Task: estimate the ML-r2SCAN meta-GGA result for Cu$_{16}$Zn$_{8}$ZrSi$_{7}$S$_{32}$ in Cm.
Answer: ε$_{s}$ 9.8

Task: estimate the ML-r²SCAN with HSE06 band edges result for Li on Sr's site in SrSnO3 in I4/mcm (remark: further charges may be stable).
Answer: (-/0) charge transition level above the VBM 0.93 eV